# Predictions of a model fitted to DFT (not first-principles results)

HfPd3O8 (Fdd2) (temperature: 300) was studied in ML-DFT-r2SCAN, where its isotope-pure κ_ph at T = 300 K, averaged over directions (BTE, r2SCAN) equals 18 W/(m·K).
LiAlW4Ge7N16 (R3m) was studied in ML-DFT-r2SCAN, where its isotope-pure κ_ph at T = 300 K, averaged over directions (BTE, r2SCAN) equals 99 W/(m·K).
Within ML-DFT-r2SCAN, MgMn5Zn9Se15 (Pbca) (at 300 K) is found to have a lattice thermal conductivity without isotope scattering of 6 W/(m·K).
Within ML-r2SCAN+U, Mn2InTaO6 (R3) (at 300 K) is found to have a lattice thermal conductivity without isotope scattering of 5 W/(m·K).
Within ML-DFT-r2SCAN, Sr2B2O5 (P2_1/c) (T = 300 K) is found to have a lattice thermal conductivity without isotope scattering of 2.4 W/(m·K).
Within ML-DFT-r2SCAN, LiGdBeBN3 (P2_1) (T = 300 K) is found to have a lattice thermal conductivity without isotope scattering of 6 W/(m·K).
Within ML-DFT-r2SCAN, CH7N3O4S (P2_1/c) (T = 300 K) is found to have a lattice thermal conductivity without isotope scattering of 1.8 W/(m·K).
Within ML-DFT-r2SCAN, ZnV4O11 (C2/m) is found to have an isotope-pure κ_ph at T = 300 K, averaged over directions (BTE, r2SCAN) of 2.6 W/(m·K).
ordered BeZnGe2As3.5P0.5 (P-1) (T = 300 K) was studied in ML-r2SCAN+rVV10, where its lattice thermal conductivity without isotope scattering equals 25 W/(m·K).
Within ML-DFT-r2SCAN, PaZn4Sb4At2O15 (R3m) (T = 300 K) is found to have a lattice thermal conductivity without isotope scattering of 2.7 W/(m·K).
Within ML-DFT-r2SCAN, ordered Mg0.5Cd0.5Te (P-4m2) is found to have an isotope-pure κ_ph at T = 300 K, averaged over directions (BTE, r2SCAN) of 6 W/(m·K).
CuGaRhO4 (P4_122) (T = 300 K) was studied in ML-DFT-r2SCAN, where its lattice thermal conductivity without isotope scattering equals 5 W/(m·K).